Ra2SrO3 in P-4m2 | ML-r²SCAN | high-frequency dielectric constant 3.89
Hf2(BO4)(PO4) in C222 | ML-HSE | high-frequency dielectric constant 3.62
BaEr6Ge8O25 in Cm | ML-r2SCAN and HSE06 | high-frequency dielectric constant 3.82
Sr2HfS4 in Pbam | ML-r2SCAN and r2SCAN+rVV10 | high-frequency dielectric constant 5.54
CsLi2BTe3 in Pnma | ML-HSE | high-frequency dielectric constant 4.44
NaIn2I3 in P-3m1 | ML-r²SCAN | electronic part of the relative permittivity at the r²SCAN level 5.70
Na2CoCO4 in Pm | ML-r2SCAN+U and HSE06 | high-frequency dielectric constant 2.62
SnNI in P4/nmm | ML-r2SCAN and r2SCAN+rVV10 | high-frequency dielectric constant 6.68
Pr2MgW2O8 in P-1 | ML-HSE | high-frequency dielectric constant 5.08
Zn2ZrTiN4 in I-4 | ML-r2SCANh | high-frequency dielectric constant 6.61
Mg2CdZn2S5 in Cmc21 | ML-r²SCAN | electronic part of the relative permittivity at the r²SCAN level 4.66
Sr3Ac2B4PbCl2O12 in P-1 | ML-HSE | high-frequency dielectric constant 3.20
Ba3PuSeN4 in Cc | ML-r²SCAN | electronic part of the relative permittivity at the r²SCAN level 8.2
rubidium bromide (RbBr) in P21 | ML-r²SCAN | high-frequency dielectric constant 2.48
Ca2LaNbO6 in R-3 | ML-HSE | high-frequency dielectric constant 3.93
Rb2P2S6 in Immm | ML-HSE | high-frequency dielectric constant 3.65